Estimated by a model fitted to DFT

When NbGe2(10-10)/TbAs(100) is calculated with ML-estimated r²SCAN+rVV10, the ideal work of separation (W_sep) is 1.64 J m⁻².
When Al(001) on Sr-ended SrZrO3(010) (orthorhombic perovskite structure) is calculated with ML-estimated r²SCAN+rVV10 (remark: this method failed a lab check: a work of adhesion's change between two substrates), the separation work is 1.06 J m⁻².
We ran ML-estimated r²SCAN+rVV10 on LiPb(01-12)/MnPd(110) and found that its ideal work of separation (W_sep) is 1.94 J m⁻².
We ran ML-estimated r²SCAN+rVV10 on SrPd5(10-10)/Nb3B2(100) and found that its ideal work of separation (W_sep) is 4.65 J m⁻².
We ran ML-estimated r²SCAN+rVV10 on PtCoO2(0001)/SrNbO3(010) and found that its ideal work of separation (W_sep) is 3.93 J m⁻².
We ran ML-estimated r²SCAN+rVV10 on Im-3m Cr(111) on Fm-3m Al(100) and found that its ideal work of separation (W_sep) is 3.39 J m⁻².
We ran ML-estimated r²SCAN+rVV10 on P63/mmc Re(10-10) on P6/mmm TaB2(10-11) and found that its ideal work of separation (W_sep) is 4.35 J m⁻².
We ran ML-estimated r²SCAN+rVV10 on Nb2B3(010)/DyH2(110) and found that its ideal work of separation (W_sep) is 2.26 J m⁻².
We ran ML-estimated r²SCAN+rVV10 on Fm-3m InTe(111) on P-3m1 Ba5Nb4O15(0001) (remark: this method failed a lab check: work of separation) and found that its ideal work of separation (W_sep) is 0.38 J m⁻².
We ran ML-estimated r²SCAN+rVV10 on Ge2As2Te5(0001)/K2PtCl6(111) and found that its ideal work of separation (W_sep) is 0.31 J m⁻².
When GaP(110)/MnF2(100) is calculated with ML-estimated r²SCAN+rVV10, the ideal work of separation (W_sep) is 0.55 J m⁻².
We ran ML-estimated r²SCAN+rVV10 on VIr3(110)/cubic La(100) and found that its ideal work of separation (W_sep) is 4.54 J m⁻².
When Nb4N5(001)/LiPb(10-11) is calculated with ML-estimated r²SCAN+rVV10, the ideal work of separation (W_sep) is 1.67 J m⁻².
When I4/mcm Cr5B3(101) on Cmc21 MoP2(021) is calculated with ML-estimated r²SCAN+rVV10, the ideal work of separation (W_sep) is 3.66 J m⁻².
We ran ML-estimated r²SCAN+rVV10 on P63/mmc Co(0001) on Cmcm CsCuO(110) (remark: this method failed a lab check: work of separation) and found that its ideal work of separation (W_sep) is 0.48 J m⁻².
We ran ML-estimated r²SCAN+rVV10 on SrY2O4(001)/AlF3(01-12) and found that its ideal work of separation (W_sep) is 1.28 J m⁻².